Estimates, from a fitted model

Columns: ML-estimated energy of formation [eV per atom]; ML-estimated melting point [K]; ML-estimated bulk modulus [GPa]; ML-estimated volume per atom [Å³]
I2O3 is -0.36, 614, 29, 18.17
PH4IO4 is -1.31, 490, 17, 13.55
As2Hf2O is -1.72, 1964, 100, 20.3
GdSn is -0.84, 1763, 61, 27.8
AsCd2 (P4/nmm) is -0.09, 862, 58, 23.7
Cd2Sn is -0.01, 522, 46, 25.5
Se3Tl2 is -0.23, 645, 22, 28.1
Fe3In is 0.05, 1420, 110, 14.01
Ir3Se8 is -0.40, 1366, 100, 19.56
F10ReTl2Zr is -2.75, 758, 35, 15.96
ZrFe is -0.19, 1805, 140, 16.30
Be3P2 is -0.49, 1981, 100, 12.79
CeGa3 is -0.59, 1455, 80, 20.9
CNaOS is -1.08, 629, 22, 16.85
O6Sm is -1.15, 699, 33, 14.69
Al2H9K3 is -0.29, 667, 16, 15.31
BF5Sr is -3.67, 780, 46, 12.55
B2MnO4 is -2.61, 1585, 190, 8.98
Eu5Si3 is -0.67, 1496, 39, 28.8
HfAl0.52Zn2.48 is -0.35, 1432, 110, 16.33
Mg2N2Zn is -0.64, 1674, 110, 12.33
Br4H is -0.05, 234, 7.9, 27.9
Cu2Eu4O11Re2 is -2.46, 1727, 160, 12.48
CaSnO2.76S0.24 (Pnma) is -2.50, 1930, 140, 13.36